Estimates, from a fitted model

For each compound: ML-estimated band gap [eV]; ML-estimated formation energy [eV per atom]; ML-estimated Debye temperature θ_D [K]; ML-estimated thermal conductivity k [W/(m K)]
Pd(ClO3)2 | 2.38 -0.19 200 3.11
Mg0.2Mn0.8O | 3.74 -2.24 568 6.5
PSbSe3 | 1.53 -0.19 177 0.95
Ba3SnH2 | 0.79 -0.66 190 1.26
W2Zr4N2O11 | 2.77 -2.82 460 3.15
Ca0.6Sr2.4Al2P4 | 1.82 -1.14 347 1.78
EuAg0.0475TeAu0.9025F | 1.37 -2.01 163 1.00
Ta2H15Br7N6 | 2.89 -0.66 195 1.22
Ta2Tl4S10.9Se0.1 | 1.65 -0.58 146 0.72
Cu0.95Na0.05ZnGaSe3 | 1.83 -0.69 263 2.27
Sn0.1Ge0.9Se | 1.08 -0.29 213 0.91
FeCl0.02I1.98 | 4.92 -0.42 137 1.38
Ce2.85La0.15Mg0.5SiS7 | 2.41 -2.03 296 1.08
HfSeS | 1.51 -1.63 209 6.0
InN0.97As0.03 (P6_3mc) | 0.81 -0.09 381 46.0
potassium calcium fluoride (KCaF3) | 10.86 -3.74 419 4.44
Be0.98Cd0.02Ag2GeSe4 | 2.00 -0.40 216 0.60
Cu1.666Ag0.294S | 1.60 -0.24 241 0.57
Sr0.5Ba0.5IrO3 | 0.16 -1.88 330 2.00
BeLaPO | 1.79 -2.22 449 5.1
TiSiCo0.04Ru1.96 | 0.22 -0.87 543 12.5
BaRuSe0.8S2.2 | 0.46 -1.22 238 0.95
TaO2I | 2.02 -2.34 230 3.30
NaPSe2 | 2.07 -0.60 197 1.50